Properties predicted by machine learning for real and hypothetical materials.

Calculations on InMgNbRu in F-43m, #216 with ML-DFT-r2SCAN yield an energy spacing of the two uppermost valence bands of 0.005 eV.
Calculations on F2Ge4HKO4 in P4/mmm, #123 with ML-DFT-r2SCAN yield an energy spacing of the two uppermost valence bands of 0.121 eV.
With ML-r²SCAN+rVV10, we obtain for C11H18F3AsO3 in P21/m an energy spacing of the two uppermost valence bands of 0.004 eV.
With ML-r²SCAN+rVV10, we obtain for Rb2GeOTe2 in C2/m an energy spacing of the two uppermost valence bands of 0.046 eV.
With ML-r²SCAN+rVV10, we obtain for H3NaO4Si in P213, #198 an energy spacing of the two uppermost valence bands of 0.000 eV.
Calculations on CaAl2Se4 in Cmce with ML-r²SCAN+rVV10 yield an energy spacing of the two uppermost valence bands of 0.016 eV.
With ML-r²SCAN+rVV10, we obtain for Cl6Cu2PbRb2 in P-3m1, #164 an energy spacing of the two uppermost valence bands of 0.007 eV.
With ML-r²SCAN+rVV10, we obtain for Mg3N5PSi in P1, #1 an energy spacing of the two uppermost valence bands of 0.291 eV.
With ML-r²SCAN+rVV10, we obtain for C10H9ClN4OS in P-1, #2 an energy spacing of the two uppermost valence bands of 0.035 eV.
Calculations on AgF3Rb2 in C2/c, #15 with ML-DFT-r2SCAN yield an energy spacing of the two uppermost valence bands of 0.003 eV.
With ML-r²SCAN+U, we obtain for NiO6W4 in R-3c, #167 an energy spacing of the two uppermost valence bands of 0.000 eV.
Calculations on As3GeLi3Te7 in P1, #1 with ML-DFT-r2SCAN yield an energy spacing of the two uppermost valence bands of 0.252 eV.